Interstitial Sn in TiZn8Sn7F48 [P21/m] was studied in ML-DD-RSH-CAM (remark: further charges may be stable), where its E(1+/0) - E_VBM equals 7.31 eV. Ag2PtBr6 [P-42m] was studied in ML-r2SCAN+rVV10, where its electron effective mass m* equals 1.16 m_0. CrRh6Ir2 [C2/m] was studied in ML-r2SCAN, where its plasma energy ħω_p equals 4.79 eV. Within ML-r2SCAN, a neutral vacant selenium site in Cu6Ga6Ta3Se15S [Cm] (under selenium-rich conditions) is found to have a formation enthalpy of 2.69 eV. An oxygen interstitial in MgCO3 (magnesium carbonate) [Pnma] (growth conditions most conducive to defect formation) was studied in ML-r2SCAN with HSE06 band edges (remark: further charges may be stable), where its formation energy with the Fermi level at midgap equals 3.53 eV. Within ML-r2SCAN, the Pt_Be–Be_Pt double antisite in BePt8 [I4/mmm] (charge: 0) is found to have an energy cost of swapping two nearby atoms of 0.48 eV. MgGeN2 (magnesium germanium nitride) [I-42d] was studied in ML-r2SCAN (remark: without LO-TO splitting), where its top zone-centre optical mode equals 745 cm-1. The (11-1) surface plane of NdScO3 (neodymium scandium oxide) [Cm] (from the bulk band edges) was studied in ML-r2SCAN (remark: 4f levels left out), where its VBM depth below vacuum equals 5.44 eV. Within ML-r2SCAN+rVV10 with HSE06 band edges, ScAlN2(010) [wurtzite (10-10)] covered by TiRu(110) (remark: this method failed a lab check) is found to have a barrier height ΦBn of 1.77 eV. Within ML-HSE06, Ta28Mo7CrLi24 [P1] is found to have an estimated energy band gap of 0.00 eV. Within ML-r2SCAN, a (110)-oriented GaBe4AsSe4 surface [Cmc21] is found to have a VBM depth below vacuum of 5.91 eV. Within ML-r2SCAN, a (11-20)-oriented Cu4CrV3 surface [P-6m2] is found to have a work function of 4.47 eV.